Estimated by a model fitted to DFT

crystal, method, remark, work of separation [J/m²]
SrBi2Ta2O9(100) (Cmc21)/BaWO4(001) (I41/a) stack, ML-estimated r2SCAN+rVV10, -, 1
MoO2(100) (P42/mnm)/LaGa2(0001) (P6/mmm) stack, ML-estimated r2SCAN+rVV10, -, 2.7
VTc(111) (Pm-3m)/V2B3(111) (Cmcm) stack, ML-estimated r2SCAN+rVV10, -, 4.4
MgO(100) (Fm-3m)/SrSnO3(010) (Pnma) stack, ML-estimated r2SCAN+rVV10, -, 2.2
Sc3InN(110) (Pm-3m)/Nb3Pt(110) (Pm-3n) stack, ML-estimated r2SCAN+rVV10, -, 3.3
Ar(110) (Fm-3m)/SnTe(110) (Fm-3m) stack, ML-estimated r2SCAN+rVV10, -, 0.1
Cr2O3(01-12) (R-3c)/AlGa3N4(010) (Cm) [wurtzite (11-20)] stack, ML-estimated r2SCAN+rVV10, -, 3.2
SrMg2As2(10-11) (P-3m1)/HfSiO4(100) (I41/amd) stack, ML-estimated r2SCAN+rVV10, -, 0.6
Imma BaPbO3(121) on Fd-3m C(110), ML-estimated r2SCAN+rVV10, -, 2.3
Nb5Te4(110) (I4/m)/ZnF2(110) (P42/mnm) stack, ML-estimated r2SCAN+rVV10, this method failed a lab check: work of separation, 0.7
ZrSi2(010) (Cmcm)/SrMoO4(001) (I41/a) stack, ML-estimated r2SCAN+rVV10, this method failed a lab check: work of separation, 1.6
PtGe(001) (Pnma)/TaTe4(110) (P4/mcc) stack, ML-estimated r2SCAN+rVV10, -, 1
Fm-3m Ca(111) on Cmce Ga(100), ML-estimated r2SCAN+rVV10, -, 1.9
Nb3B2(100) (P4/mbm)/CaCd2Sb2(10-11) (P-3m1) stack, ML-estimated r2SCAN+rVV10, this method failed a lab check: work of separation, 2
Te2SO7(010) (Pmn21)/CaTe(100) (Fm-3m) stack, ML-estimated r2SCAN+rVV10, -, 0.3
NiSi3P4(102) (I-42m)/Lu2WO6(001) (P2/c) stack, ML-estimated r2SCAN+rVV10, -, 1.8
Pm-3m ScAl3(100) on P4/nmm ZrSiSe(001), ML-estimated r2SCAN+rVV10, -, 0.9
P63/mmc Co(0001) on R-3m As(0001), ML-estimated r2SCAN+rVV10, -, 1.6
Pm-3m SrTl(110) on Pnnm FeSe2(010), ML-estimated r2SCAN+rVV10, this method failed a lab check: work of separation, 1.3
GaSb(110) (F-43m)/Cr2O3(0001) (R-3c) stack, ML-estimated r2SCAN+rVV10, -, 0.7
Fm-3m Cu(100) on F-43m InSb(100), ML-estimated r2SCAN+rVV10, this method failed a lab check: work of separation, 1.8
Hf2S(0001) (P63/mmc)/TaAs2(20-1) (C2/m) stack, ML-estimated r2SCAN+rVV10, -, 4
AlN(10-10) (P63mc)/Y6WO12(01-12) (R-3) stack, ML-estimated r2SCAN+rVV10, -, 2
Os(0001) (P63/mmc)/YSb(100) (Fm-3m) stack, ML-estimated r2SCAN+rVV10, -, 2.5
NaBiO3(0001) (R-3)/Si(110) (Fd-3m) stack, ML-estimated r2SCAN+rVV10, -, 2.9
P63/mmc Zn(0001) on Pmn21 Ag3PS4(100), ML-estimated r2SCAN+rVV10, this method failed a lab check: work of separation, 0.7
NbSi2(10-10) (P6222)/Ag2GeS3(100) (Cmc21) stack, ML-estimated r2SCAN+rVV10, this method failed a lab check: work of separation, 1.6
Im-3m Fe(110) on Cmcm SnSe(010), ML-estimated r2SCAN+rVV10, this method failed a lab check: work of separation, 1.7
YZn(100) (Pm-3m)/NiSi2(110) (Fm-3m) stack, ML-estimated r2SCAN+rVV10, -, 3
Fm-3m Pt(110) on Pm-3m NbO(100), ML-estimated r2SCAN+rVV10, -, 4.9
P-421m BaTe3(101) on R-3m RbTbS2(10-14), ML-estimated r2SCAN+rVV10, -, 0.5
Ni3Si(110) (Pm-3m)/LuPd(100) (Pm-3m) stack, ML-estimated r2SCAN+rVV10, -, 4.7